Estimates for ideal, clean interfaces

crystal	method	remark	result
Lu(10-11) [P6<sub>3</sub>/mmc] on a MgSiN<sub>2</sub>(010) [Pna2<sub>1</sub>] substrate	estimated r2SCAN+rVV10	this method failed a lab check: work of separation	ideal work of separation (W<sub>sep</sub>) 2.62 J m⁻²
ZrSi<sub>2</sub>(010) [Cmcm] on a Sr<sub>2</sub>NBr(10-11) [R-3m] substrate	estimated r2SCAN+rVV10	this method failed a lab check: work of separation	ideal work of separation (W<sub>sep</sub>) 0.73 J m⁻²
Mo<sub>3</sub>Te<sub>4</sub>(10-11) [R-3] on an Os(10-10) [P6<sub>3</sub>/mmc] substrate	estimated r2SCAN+rVV10	-	ideal work of separation (W<sub>sep</sub>) 2.02 J m⁻²
Y<sub>4</sub>C<sub>5</sub>(100) [Pbam] on a MgGeP<sub>2</sub>(100) [I-42d] substrate	estimated r2SCAN+rVV10	this method failed a lab check: work of separation	ideal work of separation (W<sub>sep</sub>) 1.39 J m⁻²
Nb<sub>3</sub>Ge(100) [Pm-3n] on a Ni(111) [Fm-3m] substrate	estimated r2SCAN+rVV10	-	ideal work of separation (W<sub>sep</sub>) 3.93 J m⁻²
ThRh<sub>3</sub>(100) [Pm-3m] on a FePt(001) [P4/mmm] substrate	estimated r2SCAN+rVV10	-	ideal work of separation (W<sub>sep</sub>) 4.95 J m⁻²
Im-3m Fe(100) on Pm-3m NbIr3(111)	estimated r2SCAN+rVV10	-	ideal work of separation (W<sub>sep</sub>) 4.67 J m⁻²
TmIn<sub>3</sub>(100) [Pm-3m] on a K<sub>2</sub>PtS<sub>2</sub>(001) [Immm] substrate	estimated r2SCAN+rVV10	this method failed a lab check: work of separation	ideal work of separation (W<sub>sep</sub>) 0.43 J m⁻²
P4/nmm TaMoN(001) on I-42d AgInTe2(110)	estimated r2SCAN+rVV10	this method failed a lab check: work of separation	ideal work of separation (W<sub>sep</sub>) 0.95 J m⁻²
TiSi<sub>2</sub>(010) [Cmcm] on an InTaO<sub>4</sub>(110) [P2/c] substrate	estimated r2SCAN+rVV10	this method failed a lab check: work of separation	ideal work of separation (W<sub>sep</sub>) 2.09 J m⁻²
Pt<sub>3</sub>Si(11-1) [C2/m] on a Mg(10-10) [P6<sub>3</sub>/mmc] substrate	estimated r2SCAN+rVV10	-	ideal work of separation (W<sub>sep</sub>) 3.06 J m⁻²
TaAs<sub>2</sub>(20-1) [C2/m] on a Sm<sub>2</sub>O<sub>2</sub>S(0001) [P-3m1] substrate	estimated r2SCAN+rVV10	this method failed a lab check: work of separation	ideal work of separation (W<sub>sep</sub>) 0.97 J m⁻²
Hf<sub>5</sub>Al<sub>3</sub>N(10-10) [P6<sub>3</sub>/mcm] on a GaN(110) [F-43m] substrate	estimated r2SCAN+rVV10	this method failed a lab check: work of separation	ideal work of separation (W<sub>sep</sub>) 3.03 J m⁻²
Li(110)/NbN(001)	estimated r2SCAN+rVV10	this method has passed no lab check, and failed one on pairs that react	separation work 1.68 J m⁻²
Ir(111) [Fm-3m] on a K<sub>2</sub>PdCl<sub>4</sub>(001) [P4/mmm] substrate	estimated r2SCAN+rVV10	this method failed a lab check: work of separation	ideal work of separation (W<sub>sep</sub>) 0.37 J m⁻²
RuO<sub>2</sub>(110) [P4<sub>2</sub>/mnm] on a RuAl(100) [Pm-3m] substrate	estimated r2SCAN+rVV10	-	ideal work of separation (W<sub>sep</sub>) 3.3 J m⁻²
DyH<sub>2</sub>(111) [Fm-3m] on a ScS(100) [Fm-3m] substrate	estimated r2SCAN+rVV10	-	ideal work of separation (W<sub>sep</sub>) 0.96 J m⁻²
VIr<sub>3</sub>(111) [Pm-3m] on a Pd<sub>2</sub>Si(11-21) [P-62m] substrate	estimated r2SCAN+rVV10	-	ideal work of separation (W<sub>sep</sub>) 4.2 J m⁻²
YMg(110) [Pm-3m] on a TiRu(100) [Pm-3m] substrate	estimated r2SCAN+rVV10	-	ideal work of separation (W<sub>sep</sub>) 3.88 J m⁻²
Nb<sub>2</sub>B<sub>3</sub>(010) [Cmcm] on a Co<sub>2</sub>FeAl(110) [Fm-3m] substrate	estimated r2SCAN+rVV10	-	ideal work of separation (W<sub>sep</sub>) 4.12 J m⁻²
SrSn(001) [Cmcm] on a Ho(0001) [P6<sub>3</sub>/mmc] substrate	estimated r2SCAN+rVV10	-	ideal work of separation (W<sub>sep</sub>) 1.63 J m⁻²
InGaO<sub>3</sub>(0001) [P6<sub>3</sub>/mmc] on a La<sub>2</sub>O<sub>3</sub>(01-11) [P-3m1] substrate	estimated r2SCAN+rVV10	-	ideal work of separation (W<sub>sep</sub>) 1.18 J m⁻²
P63/mmc Lu(10-10) on P6/mmm BaAg5(10-10)	estimated r2SCAN+rVV10	-	ideal work of separation (W<sub>sep</sub>) 2.44 J m⁻²
Al(111)/C-ended W<sub>2</sub>C(110)	estimated r2SCAN+rVV10	this method has passed no lab check, and failed one on pairs that react	separation work 2.7 J m⁻²
Nb<sub>2</sub>Se(001) [C2/m] on an ErAuSn(110) [F-43m] substrate	estimated r2SCAN+rVV10	this method failed a lab check: work of separation	ideal work of separation (W<sub>sep</sub>) 1.66 J m⁻²
YMg(100) [Pm-3m] on a ThNi<sub>2</sub>(10-11) [P6/mmm] substrate	estimated r2SCAN+rVV10	-	ideal work of separation (W<sub>sep</sub>) 2.63 J m⁻²
NbC(100) [Fm-3m] on a PdSi(111) [Pnma] substrate	estimated r2SCAN+rVV10	-	ideal work of separation (W<sub>sep</sub>) 1.66 J m⁻²
Ti<sub>2</sub>N(110) [P4<sub>2</sub>/mnm] on a MoTe<sub>2</sub>(0001) [P6<sub>3</sub>/mmc] substrate	estimated r2SCAN+rVV10	this method failed a lab check: work of separation	ideal work of separation (W<sub>sep</sub>) 1.84 J m⁻²
Rb<sub>2</sub>Se(110) [Fm-3m] on a SrZrO<sub>3</sub>(110) [Pm-3m] substrate	estimated r2SCAN+rVV10	-	ideal work of separation (W<sub>sep</sub>) 0.83 J m⁻²
ZrC(100) [Fm-3m] on a WSi<sub>2</sub>(110) [I4/mmm] substrate	estimated r2SCAN+rVV10	-	ideal work of separation (W<sub>sep</sub>) 2.73 J m⁻²
Os(0001)/MoB<sub>2</sub>(10−14)	estimated r2SCAN+rVV10	this method has passed no lab check, and failed one on pairs that react	separation work 4.42 J m⁻²
Gd<sub>2</sub>BiO<sub>2</sub>(001) [I4/mmm] on a CdUO<sub>4</sub>(010) [Cmmm] substrate	estimated r2SCAN+rVV10	this method failed a lab check: work of separation	ideal work of separation (W<sub>sep</sub>) 2.7 J m⁻²